## BiOCl monolayer in contact with Cd(10-10)
ML-r²SCAN+rVV10 results
work of separation without relaxation: 0.27 J m-2

## Rh9MoTa2 (P4/mmm)
ML-r2SCAN results
ΔEf: -0.51 eV atom⁻¹

## SbAsOSeS (P2_1/c)
ML-r²SCAN+D4 results
estimated bandgap energy: 1.90 eV

## AuGa2 on BP(001)
ML-r2SCAN results
interfacial energy: 0.94 J m-2

## Zn6RuNi5(151) surface (Cmmm)
ML-r2SCAN results
WF: 4.69 eV

## amorphous Al52Fe43Hf5 oxide
ML-r²SCAN+rVV10 results
remark: a learned potential made the glass
Young's modulus of elasticity: 133 GPa

## Cr4Ta11 (P4_2/mnm)
ML-r2SCAN results
unscreened plasma frequency: 2.22 eV

## Y2SrF8 (C2/m)
ML-r²SCAN+rVV10 results
estimated bandgap energy: 7.71 eV

## InTaO4(110) (P2/c) covered by VFeSb(110) (F-43m)
ML-r²SCAN+rVV10 with HSE06 band edges results
valence band lineup (VFeSb measured from InTaO4): 3.35 eV

## Al(111) (Fm-3m)/CaMg2N2(0001) (P-3m1) stack
ML-r²SCAN+rVV10 with HSE06 band edges results
remark: this method failed a lab check
ΦBn: 1.88 eV

## ReZrNa2Ge3B6 (I4mm)
ML-HSE06 results
estimated bandgap energy: 0.00 eV

## MoBa2N3 (P-1), at 300 K
ML-r2SCAN results
monoisotopic lattice thermal conductivity: 2.78 W m⁻¹ K⁻¹

## Ni9Fe2Al6Ta5 (Cm)
ML-r2SCAN results
estimated bandgap energy: 0.00 eV

## Zr2LaB3(11-20) surface (P-3m1)
ML-r2SCAN results
WF: 2.96 eV

## Pt5RbGe2(015) surface (Immm)
ML-r2SCAN results
surface formation energy: 0.91 J m-2

## P21/c SrNb2O6(011) on Fd-3m Si(110), fit 4
ML-r²SCAN+rVV10 results
remark: this method failed a lab check
ideal work of separation (W_sep): 1.16 J m-2